Values estimated by a neural network for possibly hypothetical materials.

ML-r2SCAN predicts that AuCoLa6Rh2 (R3) has a bulk modulus of 44.6 GPa.

ML-r2SCAN predicts that MoO28Ti4V7 (R3) has a bulk modulus of 52 GPa.

ML-r2SCAN predicts that LuMoN3 (P21/m) has a bulk modulus of 132 GPa.

ML-r2SCAN predicts that TiZr3Zn2 (P4/mmm) has a bulk modulus of 104 GPa.

ML-r2SCAN gives Zr6YCu2H10 (P-62c) a bulk modulus of 126 GPa.

ML-LDA predicts that Ag2Yb (I4/mmm) has a bulk modulus of 78 GPa.

ML-r2SCAN+U gives TiSbO2(CO3) (Cmcm) a bulk modulus of 81 GPa.

ML-r2SCAN gives CuLi3Nb4Se8 (P-4) a bulk modulus of 70 GPa.

ML-r2SCAN+U gives O4VW (P-42_1m) a bulk modulus of 235 GPa.

ML-r2SCAN predicts that NdO5Ta (P2/m) has a bulk modulus of 129 GPa.

ML-r2SCAN gives B4IrSc3 (Immm) a bulk modulus of 181 GPa.

ML-r2SCAN+U predicts that O6RhSr3 (C2/m) has a bulk modulus of 108 GPa.

ML-r2SCAN+rVV10 predicts that F4K2O2Si (I4/mmm) has a bulk modulus of 37.7 GPa.

ML-r2SCAN+U gives LuSiO3 (Pnma) a bulk modulus of 171 GPa.

ML-r2SCAN gives As2CaNi11P2Tm (I4/mmm) a bulk modulus of 162 GPa.

ML-PBEsol gives F8KNaY2 (Pmmm) a bulk modulus of 63 GPa.

ML-r2SCAN gives AcFeIO6 (Pmn21) a bulk modulus of 110 GPa.

ML-r2SCAN predicts that Ag21Al4Mg3 (I-42m) has a bulk modulus of 97 GPa.

ML-r2SCAN gives Al5Fr2N2 (Ima2) a bulk modulus of 31.3 GPa.

ML-r2SCAN gives Co7Ge6Zr4 (Im-3m) a bulk modulus of 163 GPa.

ML-r2SCAN gives C6Sn2Ta7Y (P-3m1) a bulk modulus of 206 GPa.

ML-r2SCAN+U predicts that Ba4Nb3O24Sb4Ta (P2) has a bulk modulus of 103 GPa.

ML-r2SCAN gives Al9ErNi3 (R32) a bulk modulus of 119 GPa.

ML-r2SCAN predicts that Hf3VC2N2 (R-3m) has a bulk modulus of 256 GPa.

ML-r2SCAN gives Ca2Ge8Mo3Pr6Sn (P4/mmm) a bulk modulus of 76 GPa.

ML-r2SCAN gives Al4CoEu2Si2 (I4/mmm) a bulk modulus of 77 GPa.

ML-r2SCAN+rVV10 predicts that C2F5La4 (Immm) has a bulk modulus of 83 GPa.

ML-r2SCAN+rVV10 predicts that Cu2S2SnTe (Cc) has a bulk modulus of 67 GPa.

ML-r2SCAN gives LiS7Ti6 (Cmmm) a bulk modulus of 107 GPa.

ML-r2SCAN predicts that LiCrF6 (Pna21) has a bulk modulus of 20.1 GPa.

ML-r2SCAN+rVV10 predicts that AsBi3PtS5Te3 (P2_1/m) has a bulk modulus of 34.1 GPa.

ML-r2SCAN gives CrCoRuSc (F-43m) a bulk modulus of 151 GPa.